Surrogate-model predictions

crystal & space group & system & method & remark & result \\
\hline
monoclinic HfO2 & P21/c & Ta at a Hf site beside Cu substituting for Hf & ML-HSE06 & shallow levels aren't counted & energy of the -1/-2 transition above the valence band top 2.88 eV \\
wurtzite AlN & P63mc & Hf occupying one Al site in the first coordination shell of substitutional As on the N site & ML-predicted HSE06 & - & binding energy (attraction positive) for As_N(0) + Hf_Al(0) → As_N–Hf_Al(0) 0.42 eV \\
4H-SiC & - & interstitial Mn atom with the C interstitial as its nearest neighbour & estimated HSE06 & - & binding energy at E_F = mid-gap 2.79 eV \\
monoclinic ZrO2 & - & interstitial Co atoms carrying total charge +3 & ML-predicted r2SCAN & - & migration barrier 3.19 eV \\